Surrogate-model predictions (not first-principles results).

Mg4Nb2O9 (P-3c1, no. 165) by ML-r²SCAN+U shifted to the HSE06 gap => refractive index at 589 nm 2.00